Compound & Method & Remark & Formation energy relative to the pure elements [eV atom⁻¹] \\
\hline
amorphous Na67N24Si9 at 2.648 g/cm³ & ML-r2SCAN+rVV10 & a learned potential made the glass & -0.25 \\
amorphous H57Cu15Al28 & ML-DFT-r2SCAN & a learned potential made the glass & -0.22 \\
amorphous In₀.₆₃Mg₀.₁₈Y₀.₁₁Zn₀.₀₈O₁.₃₇ & ML-r2SCAN+rVV10 & a learned potential made the glass & -2.16 \\
amorphous Ta₀.₈₂Pb₀.₁₈Ox & ML-r2SCAN+rVV10 & a learned potential made the glass & -2.84 \\
amorphous Si₀.₄₃B₀.₃₆In₀.₂₁O₁.₇₂ & ML-r2SCAN+rVV10 & a learned potential made the glass & -2.55 \\
amorphous Sn₀.₅₂Ge₀.₃₇Al₀.₁₁O₁.₉₄ & ML-r2SCAN+rVV10 & a learned potential made the glass & -1.83 \\
Co₀.₅₆B₀.₂₄Al₀.₂ glass & ML-DFT-r2SCAN & a learned potential made the glass & -0.12 \\
amorphous strontium aluminum niobium oxynitride (Sr₀.₆Al₀.₂₅Nb₀.₁₅O₀.₇₄₇N₀.₄₀₂) & ML-r2SCAN+rVV10 & a learned potential made the glass & -2.46 \\
amorphous aluminum silicon hafnium oxynitride (Al₀.₇₁Si₀.₁₇Hf₀.₁₂O₀.₃₆₆N₀.₈₅₃) & ML-r2SCAN+rVV10 & a learned potential made the glass & -1.88 \\
amorphous Al₀.₇₄Hf₀.₁₇La₀.₀₉O₁.₅₈ & ML-r2SCAN+rVV10 & a learned potential made the glass & -3.38 \\
amorphous silicon-boron-nitrogen (43 at.% Si, 35 at.% B and 22 at.% N, 2.415 g/cc) & ML-r2SCAN+rVV10 & a learned potential made the glass & -0.18 \\
Mo₀.₇₃Ni₀.₁₇Cu₀.₁ glass & ML-DFT-r2SCAN & a learned potential made the glass & 0.28 \\
amorphous Te₀.₄Si₀.₂₆S₀.₂₄In₀.₁ & ML-r2SCAN+rVV10 & a learned potential made the glass & -0.27 \\
amorphous Zr₀.₃₃Ca₀.₃₂Hf₀.₃N₀.₀₅ & ML-DFT-r2SCAN & a learned potential made the glass & 0.10 \\
amorphous Ge₀.₅₃Si₀.₄₄P₀.₀₃O₂.₀₂ & ML-r2SCAN+rVV10 & a learned potential made the glass & -2.28 \\
amorphous Hf₀.₈₁W₀.₁₉Ox & ML-r2SCAN+rVV10 & a learned potential made the glass & -3.35 \\
amorphous S₀.₄₄Si₀.₃₂Te₀.₂₄ & ML-r2SCAN+rVV10 & a learned potential made the glass & -0.41 \\
amorphous Hf55W33Ge12 oxide & ML-r2SCAN+rVV10 & a learned potential made the glass & -2.89 \\
amorphous Ta$_{15}$B$_{10.1}$Ti$_{5.5}$Ge$_{2}$O$_{67.5}$ & ML-r2SCAN+rVV10 & a learned potential made the glass & -2.84 \\
Co₀.₇₃B₀.₁₈Si₀.₀₉ glass & ML-DFT-r2SCAN & a learned potential made the glass & -0.03 \\
amorphous Si₀.₉₇Mg₀.₀₃Ox & ML-r2SCAN+rVV10 & a learned potential made the glass & -2.97 \\
amorphous Se₀.₆Ge₀.₃₅Mg₀.₀₅ & ML-r2SCAN+rVV10 & a learned potential made the glass & -0.26 \\
amorphous Zn60Si40 oxide & ML-r2SCAN+rVV10 & a learned potential made the glass & -2.26 \\
amorphous Sn9Te34Se57 & ML-r2SCAN+rVV10 & a learned potential made the glass & 0.00 \\